Machine-learning estimates, not calculations

Within ML-estimated HSE, N at an interstitial site next to a Lu dopant on a Hf site in monoclinic HfO2 is found to have a pair binding energy (> 0 is attractive) for neutral defects of 2.58 eV.
Be on Si's site next to O on Si's site in 3C-SiC (F-43m) was studied in surrogate HSE, where its pair binding energy (> 0 is attractive) for Be_Si^2- + O_Si^0 ⇌ (Be_Si-O_Si)^2- equals 0.55 eV.
W migration by the interstitial mechanism in GaN (P63mc) (wurtzite, charge +4) was studied in estimated r²SCAN, where its migration barrier equals 1.54 eV.
Cl on O's site next to P on O's site in bixbyite In2O3 (Ia-3) was studied in ML-predicted HSE (remark: shallow levels aren't counted), where its (2+/0) charge transition level above the VBM equals 1.8 eV.
Within ML-HSE, a Zr dopant on an Al site next to a Mo dopant on an Al site in α-Al2O3 (remark: shallow levels aren't counted) is found to have a (2-/3-) charge transition level below the CBM of 0.23 eV.
Within ML-HSE, a Mg dopant on a Zr site next to a Ca dopant on a Zr site in m-ZrO2 is found to have a pair binding energy (> 0 is attractive) for Ca_Zr^2- + Mg_Zr^2- ⇌ (Ca_Zr-Mg_Zr)^4- of -0.58 eV.
Ni on Al's site next to interstitial Cl in wurtzite AlN (P63mc) was studied in surrogate HSE, where its pair binding energy (> 0 is attractive) for Ni_Al^2- + Cl_i^1- ⇌ (Ni_Al-Cl_i)^3- equals -0.06 eV.
A Li dopant on a Hf site next to a Ga dopant on a Hf site in ordered Hf0.5Zr0.5O2 (Pc, No. 7) (ordered alloy) was studied in ML-estimated HSE, where its pair binding energy (> 0 is attractive) for neutral defects equals 1.18 eV.